Learned estimates of DFT results for possibly hypothetical materials:

With ML-PBEsol with spin–orbit coupling, we obtain for BaAgGa (No. 198) a resistivity at 300 K of 86 μΩ cm. With ML-DFT-r2SCAN, we obtain for Hf4ZnC2 (No. 63) a resistivity at 300 K of 36.2 μΩ cm. Calculations on ScCuSi (No. 62) with ML-DFT-r2SCAN yield a resistivity at 300 K of 48 μΩ cm. With ML-DFT-r2SCAN, we obtain for LaMg2Ag (Fm-3m) a resistivity at 300 K of 44.8 μΩ cm. With ML-DFT-r2SCAN, we obtain for GaZr4N2S (No. 187) a resistivity at 300 K of 43.6 μΩ cm. With ML-DFT-r2SCAN, we obtain for Th4U3V3C9 (No. 166) a resistivity at 300 K of 92 μΩ cm. Calculations on ScMg2Pt2 (No. 59) with ML-DFT-PBEsol yield a resistivity at 300 K of 15.8 μΩ cm. With ML-DFT-r2SCAN, we obtain for Mo3Ge (No. 223) a resistivity at 300 K of 14.9 μΩ cm. With ML-DFT-PBEsol, we obtain for MgNiPdGa (No. 216) a resistivity at 300 K of 8.5 μΩ cm. Calculations on NiFeSi (No. 62) with ML-DFT-r2SCAN yield a resistivity at 300 K of 39.8 μΩ cm. Calculations on VZn7 (Fm-3m) with ML-DFT-r2SCAN yield a resistivity at 300 K of 23.7 μΩ cm. With ML-PBEsol with spin–orbit coupling, we obtain for Sr3La3Te4Se2 (P-3m1) a resistivity at 300 K of 41.4 μΩ cm. With ML-PBEsol with spin–orbit coupling, we obtain for Mn2BrSi (No. 194) a resistivity at 300 K of 67 μΩ cm. With ML-DFT-r2SCAN, we obtain for Sc3NiAl3Ge2 (No. 166) a resistivity at 300 K of 31.9 μΩ cm. Calculations on Zr3ClC3 (No. 63) with ML-DFT-r2SCAN yield a resistivity at 300 K of 49 μΩ cm. Calculations on Ti4Pt7As6 (No. 229) with ML-DFT-r2SCAN yield a resistivity at 300 K of 152 μΩ cm.